At the ML-r2SCAN level, a dilute Mg solute in Ir (iridium) in Fm-3m, #225 shows a heat of solution from its element of -0.8 eV.